# Estimates from a network trained on simulations for real and hypothetical materials

With ML-r2SCAN+rVV10, we obtain for As20H16 (space group P-1) a mean electron effective mass of 0.7 m_e.